Rough figures, taken from calculations and perturbed at random.

With approximate r²SCAN with hybrid band edges, the ΔE$_c$ (insulator relative to the semiconductor) for a Si channel with an amorphous Hf$_{0.6}$Ti$_{0.4}$O$_2$ dielectric (remark: a learned potential made the glass; this method failed its lab check) is about 0.8 eV.
The approximate r²SCAN with HSE06 band edges prediction for the electron injection barrier of V3Pt on 3C-SiC(001) (remark: this method failed its lab check) is 0.61 eV.
Density functional theory with approximate r²SCAN with HSE06 band edges puts the electron injection barrier for YGa2 on Ge(111) (remark: this method failed its lab check) at 0.4 eV.
Question: For MnSi on Si(001), with segregated Pd (remark: this method failed its lab check), what is the electron injection barrier in approximate r²SCAN with HSE06 band edges? Answer: 0.9 eV.
For Fm-3m TaC(100) on P42/ncm AuBr(001) (remark: this method failed a lab check: a barrier's change between two metals on one substrate), approximate r²SCAN+rVV10 with HSE06 band edges gives the electron injection barrier as 0.76 eV.
If approximate r²SCAN with hybrid band edges is used for amorphous Tm0.9La0.1O1.5 on Ga2AsSb (remark: a learned potential made the glass; this method failed its lab check; 4f levels left out), the resulting ΔE$_c$ (insulator relative to the semiconductor) is 2.11 eV.
Turning to Nb5Sb4 on SiGe(110) (remark: this method failed its lab check), the approximate r²SCAN with HSE06 band edges electron injection barrier amounts to 0.69 eV.
For the ScGe$_2$(010)/SiC(100) [F$\bar{4}$3m] interface (remark: this method failed a lab check: a barrier's change between two metals on one substrate), the approximate r²SCAN+rVV10 with HSE06 band edges electron injection barrier is about 0.48 eV.
Within the approximate r²SCAN+rVV10 with HSE06 band edges approximation, the electron injection barrier for the LuIr$_2$(100)/Sr$_2$TiO$_4$(001) interface (remark: this method failed a lab check: a barrier's change between two metals on one substrate) takes the value about 0.66 eV.
For W2B on 4H-SiC(000-1) (remark: this method failed its lab check), the approximate r²SCAN with HSE06 band edges electron injection barrier is 1.10 eV.
